# Learned estimates of DFT results for possibly hypothetical materials (not first-principles results)

When hexagonal WC(10-11) deposited on trigonal HfS2(0001) is calculated with ML-r2SCAN+rVV10 with HSE06 band edges (remark: this method failed a lab check), the n-SBH is 0.25 eV.
We ran ML-r2SCAN+rVV10 with HSE06 band edges on cubic LiZn(111) deposited on orthorhombic ScAlN2(100) [wurtzite (11-20)] (remark: this method failed a lab check) and found that its n-SBH is 2.01 eV.
We ran ML-r2SCAN+rVV10 with HSE06 band edges on fcc Cu(110) deposited on cubic TiPtSn(110) (remark: this method failed a lab check) and found that its n-SBH is 0.74 eV.
When cubic SrTl(110) deposited on monoclinic MgMoO4(110) is calculated with ML-r2SCAN+rVV10 with HSE06 band edges (remark: this method failed a lab check), the n-SBH is 0.52 eV.